# Estimates from a network trained on simulations for known or invented materials

## orthorhombic MgHfF<sub>6</sub> (Cmme)
ML-r²SCAN + SOC results
magnitude of the valence-band spin splitting: 0.0 meV

## CsCdBrI2 (P4/mmm)
ML-r²SCAN + SOC results
magnitude of the valence-band spin splitting: 0.0 meV

## monoclinic CaCd<sub>2</sub>Br<sub>6</sub> (C2/m)
ML-r²SCAN + SOC results
magnitude of the valence-band spin splitting: 0.0 meV

## hexagonal La<sub>3</sub>AuSiSe<sub>7</sub> (P6<sub>3</sub>)
ML-r²SCAN + SOC results
magnitude of the valence-band spin splitting: 48.2 meV

## orthorhombic RbMoSbO<sub>6</sub> (Ima2)
ML-r²SCAN + SOC results
magnitude of the valence-band spin splitting: 0.0 meV

## monoclinic Cs<sub>2</sub>CuF<sub>8</sub> (C2/m)
ML-r²SCAN + SOC results
magnitude of the valence-band spin splitting: 0.0 meV

## tetragonal Sr<sub>5</sub>SnS<sub>6</sub> (P4<sub>3</sub>)
ML-r²SCAN + SOC results
magnitude of the valence-band spin splitting: 0.1 meV

## NaKMgH4 (Cmcm)
ML-r²SCAN + SOC results
magnitude of the valence-band spin splitting: 0.0 meV

## monoclinic CsFeSiSe<sub>3</sub> (C2/m)
ML-r²SCAN + SOC results
magnitude of the valence-band spin splitting: 0.0 meV

## C20H26O16Cd2 (P-1)
ML-r²SCAN + SOC results
magnitude of the valence-band spin splitting: 0.0 meV

## orthorhombic Cs<sub>5</sub>AuO<sub>2</sub>Br<sub>2</sub> (Pbam)
ML-r²SCAN + SOC results
magnitude of the valence-band spin splitting: 0.0 meV

## C20H15OPS2 (P-1)
ML-r²SCAN + SOC results
magnitude of the valence-band spin splitting: 0.0 meV

## cubic SrZr<sub>3</sub>O<sub>4</sub>F<sub>6</sub> (Fm-3m)
ML-r²SCAN + SOC results
magnitude of the valence-band spin splitting: 0.0 meV

## monoclinic K<sub>2</sub>Ge<sub>4</sub>O<sub>9</sub> (P2<sub>1</sub>/m)
ML-r²SCAN + SOC results
magnitude of the valence-band spin splitting: 0.0 meV

## orthorhombic SrSe (strontium selenide) (Cmcm)
ML-r²SCAN + SOC results
magnitude of the valence-band spin splitting: 0.0 meV

## orthorhombic Zn<sub>2</sub>Te<sub>7</sub>Cl<sub>6</sub> (Pnnm)
ML-r²SCAN + SOC results
magnitude of the valence-band spin splitting: 0.0 meV

## CaLuThB3N6 (P-1)
ML-r²SCAN + SOC results
magnitude of the valence-band spin splitting: 0.0 meV

## triclinic Na<sub>2</sub>ZnSe<sub>2</sub>O<sub>8</sub> (P-1)
ML-r²SCAN + SOC results
magnitude of the valence-band spin splitting: 0.0 meV

## monoclinic MoO<sub>2</sub>(TeO<sub>3</sub>) (Cc)
ML-r²SCAN + SOC results
magnitude of the valence-band spin splitting: 0.3 meV

## trigonal Li<sub>2</sub>SrCaSb<sub>2</sub> (P-3m1)
ML-r²SCAN + SOC results
magnitude of the valence-band spin splitting: 0.0 meV

## triclinic C<sub>11</sub>H<sub>18</sub>INO (P-1)
ML-r²SCAN + SOC results
magnitude of the valence-band spin splitting: 0.0 meV

## monoclinic CsClF<sub>4</sub> (Pm)
ML-r²SCAN + SOC results
magnitude of the valence-band spin splitting: 0.3 meV

## CsRb2Ca2Br11 (Pbcn)
ML-r²SCAN + SOC results
magnitude of the valence-band spin splitting: 0.0 meV

## C4H17N2O12P3Zn2 (Pc)
ML-r²SCAN + SOC results
magnitude of the valence-band spin splitting: 0.0 meV